- triclinic MgAm2O4 (P-1): ML-r²SCAN+U net magnetization 1.64 μB/atom
- monoclinic RbZr(HSeO3)2Br (P2/c): ML-r2SCAN stabilisation energy of the electron polaron 264 meV
- rhombohedral GdAlCdNi4O11 (R-3m): ML-r²SCAN+U shifted to the HSE06 gap static electronic birefringence 0.23
- Bi2CF2 (P-3m1): ML-r²SCAN shifted to the HSE06 gap static electronic birefringence 0.4
- tetragonal PRh2GeSi (P4/nmm): ML-r2SCAN reflectance at 650 nm 48 %
- dititanium nitride (111) (anti-rutile structure)–aluminum(001) interface: ML-r²SCAN+rVV10 (remark: this method failed a lab check) work of adhesion Wad (at most 2γ_metal) 2.3 J/m2
- monoclinic MgCdAg4O8 (P2/c): ML-r2SCAN vibrational free energy at 600 K -64 meV atom⁻¹
- monoclinic Ce4Sm8Cu6Bi (Pm): ML-r2SCAN (remark: 4f moments left out) net magnetization 0.06 μB/atom